Surrogate-model predictions

[estimated r2SCAN] MoS2 (space group P63/mmc), vanadium migration by the interstitial mechanism, bulk 2H, charge +1: migration barrier = 1.1 eV
[ML-predicted r2SCAN] Sc2O3 (space group Ia-3), +2 state of Mn in interstitial configuration, bixbyite: hopping barrier for long-range diffusion = 0.96 eV
[estimated r2SCAN] zinc-blende GaP, interstitial Ge atoms carrying total charge +4: hopping barrier for long-range diffusion = 1.85 eV
[estimated HSE06] BN (space group F-43m), interstitial Lu carrying total charge +3, zinc-blende: diffusion barrier = 2.78 eV
[ML-predicted r2SCAN] rhombohedral LaAlO3, Mn in interstitial configuration [+3]: diffusion barrier = 1.54 eV
[surrogate r2SCAN] TiO2 (space group P42/mnm), migration of interstitial rhenium, rutile, charge +3: kinetic barrier to long-range diffusion = 1.74 eV
[surrogate r2SCAN] rock-salt MgO, +1 state of Sb on interstitial sites: migration enthalpy = 0.81 eV
[ML-predicted r2SCAN] HfO2 (space group P21/c), 0 state of Cu interstitial, monoclinic: kinetic barrier to long-range diffusion = 1.92 eV